A machine-learned model estimated all of the following values to approximate the stated functional; they are not calculations or measurements. Some random noise has been added.

The ML-hybrid DFT (HSE06) result for the binding energy (positive if they attract) (between neutral defects) of a complex of vanadium replacing Si and Bi replacing C in 4H-silicon carbide (P63mc) is 1.1 eV.
Based on ML-hybrid DFT (HSE06), the binding energy (positive if they attract) (between neutral defects) for the barium-vacancy pair (Ba_Si–v_Ge) in zinc-blende Si₀.₅Ge₀.₅ (chemically ordered alloy) is estimated at 2.3 eV.
Turning to the Ti_i defect bound to a vacancy decorated with three Sb on adjacent substitutional sites in diamond-cubic Ge (remark: all defects neutral), the ML-hybrid DFT (HSE06) stepwise interstitial binding energy amounts to 1.3 eV.
The entry for an interface between TaGe2 and Ge (110) containing interstitial Li (remark: an idealized interface) records the ML-DFT (r2SCAN) interface segregation energy as -1.01 eV.
ML-r2SCAN+rVV10 puts the work of separation (relaxed separated slabs minus the joined interface, per unit area, with the impurity on its preferred side) for Ag (001) on WO2 (111) with B at 4.6 atoms per nm² trapped beneath the film (remark: this method has passed no lab check, and failed one on pairs that react) at 1.5 J/m^2.
The pair binding energy for neutral pair from neutral constituents (energy released on pairing) that ML-hybrid DFT (HSE06) assigns to H on C's site next to Mo on Si's site in 4H-SiC (P63mc) is 1.7 eV.
Property: binding energy (positive if they attract) (between neutral defects); system: a pair made of Te incorporated on the As sublattice and Sn incorporated on the B sublattice in cubic boron arsenide; ML-hybrid DFT (HSE06) value: 0.0 eV.
Density functional theory with ML-DFT (r2SCAN) puts the interface segregation energy for the IrO2/Si (110) interface with an extra Zn atom between lattice sites (remark: an idealized interface) at -1.2 eV.
